# Learned estimates of DFT results for real and hypothetical materials (not first-principles results)

[ML-r2SCAN + SOC] FrRb3Bi2O5 (Cm): valence spin splitting = 9.9 meV
[ML-r2SCAN + SOC] U3V2O11(SeO4)3 (C2): valence spin splitting = 5.7 meV
[ML-r2SCAN + SOC] KNaAg2S2 (P-3m1, trigonal): valence spin splitting = 0.0 meV
[ML-r2SCAN + SOC] Cs2KBiCl6 (C222_1, orthorhombic): valence spin splitting = 1.3 meV